Learned estimates of DFT results for possibly hypothetical materials (not simulated directly).

Formula  Space group  System  Theory  Result
Fe$_{2}$KSe$_{3}$  No. 63  temperature: 300  ML-DFT (r2SCAN)  mean lattice thermal conductivity with one isotope of each element at 300 K by the Boltzmann equation in r2SCAN 0.7 W/(m K)
Fr$_{2}$Se$_{3}$  No. 36  at T = 300 K  ML-r²SCAN+rVV10  isotopically pure lattice thermal conductivity 0.4 W/(m K)
AlScYLaO$_{6}$  No. 2  -  ML-DFT (r2SCAN)  mean lattice thermal conductivity with one isotope of each element at 300 K by the Boltzmann equation in r2SCAN 5 W/(m K)
MnInO$_{5}$As  No. 15  at T = 300 K  ML-r²SCAN+U  isotopically pure lattice thermal conductivity 4 W/(m K)
Mg2AlSbN4  Pmn21  at 300 K  ML-DFT (r2SCAN)  isotopically pure lattice thermal conductivity 63 W/(m K)
Th$_{2}$HN$_{3}$  No. 36  at T = 300 K  ML-DFT (r2SCAN)  isotopically pure lattice thermal conductivity 8 W/(m K)
NiMg$_{6}$O$_{8}$  No. 225  at T = 300 K  ML-r²SCAN+U  isotopically pure lattice thermal conductivity 21 W/(m K)
MgY$_{2}$Sb$_{2}$Te$_{7}$  No. 164  -  ML-r²SCAN+rVV10  mean lattice thermal conductivity with one isotope of each element at 300 K by the Boltzmann equation in r2SCAN 1.7 W/(m K)
MgZnS2  I-42d  temperature: 300  ML-r²SCAN+rVV10  mean lattice thermal conductivity with one isotope of each element at 300 K by the Boltzmann equation in r2SCAN 16 W/(m K)
AgMg2GaSe4  Pmn21  temperature: 300  ML-DFT (r2SCAN)  mean lattice thermal conductivity with one isotope of each element at 300 K by the Boltzmann equation in r2SCAN 2.0 W/(m K)
Mo$_{7}$InTaSc$_{7}$N$_{23}$  No. 14  at T = 300 K  ML-DFT (r2SCAN)  isotopically pure lattice thermal conductivity 4 W/(m K)
Ga$_{2}$CaO$_{4}$  No. 14  -  ML-DFT (r2SCAN)  mean lattice thermal conductivity with one isotope of each element at 300 K by the Boltzmann equation in r2SCAN 2.1 W/(m K)
Ac$_{2}$HPO$_{2}$  No. 8  -  ML-DFT (r2SCAN)  mean lattice thermal conductivity with one isotope of each element at 300 K by the Boltzmann equation in r2SCAN 6 W/(m K)
Ca$_{2}$Sr$_{2}$Sb$_{2}$O$_{9}$  No. 216  temperature: 300  ML-DFT (r2SCAN)  mean lattice thermal conductivity with one isotope of each element at 300 K by the Boltzmann equation in r2SCAN 3.2 W/(m K)
Ga$_{6}$Na$_{6}$Te$_{11}$Se$_{2}$S$_{3}$  No. 2  at T = 300 K  ML-r²SCAN+rVV10  isotopically pure lattice thermal conductivity 0.6 W/(m K)
La2Cu2O5  P2  at 300 K  ML-DFT (r2SCAN)  isotopically pure lattice thermal conductivity 2.9 W/(m K)
Cs4ZnSnV2S2  Pccm  temperature: 300  ML-DFT (r2SCAN)  mean lattice thermal conductivity with one isotope of each element at 300 K by the Boltzmann equation in r2SCAN 0.7 W/(m K)
ZnIn2S4  I-4  -  ML-DFT (r2SCAN)  mean lattice thermal conductivity with one isotope of each element at 300 K by the Boltzmann equation in r2SCAN 8 W/(m K)
Pt16Sn16S15  P1  -  ML-DFT (r2SCAN)  mean lattice thermal conductivity with one isotope of each element at 300 K by the Boltzmann equation in r2SCAN 7 W/(m K)
Fr2CaTe2  R-3m  temperature: 300  ML-r²SCAN+rVV10  mean lattice thermal conductivity with one isotope of each element at 300 K by the Boltzmann equation in r2SCAN 0.7 W/(m K)
Sn$_{3}$KAs$_{3}$  No. 62  temperature: 300  ML-r²SCAN+rVV10  mean lattice thermal conductivity with one isotope of each element at 300 K by the Boltzmann equation in r2SCAN 1.6 W/(m K)
GaLiSe$_{2}$  No. 122  -  ML-r²SCAN+rVV10  mean lattice thermal conductivity with one isotope of each element at 300 K by the Boltzmann equation in r2SCAN 10 W/(m K)
MoCrPb$_{4}$O$_{8}$  No. 12  at T = 300 K  ML-r²SCAN+U  isotopically pure lattice thermal conductivity 2.1 W/(m K)
NaYAg3Sc3Se8  R-3m  at 300 K  ML-DFT (r2SCAN)  isotopically pure lattice thermal conductivity 0.8 W/(m K)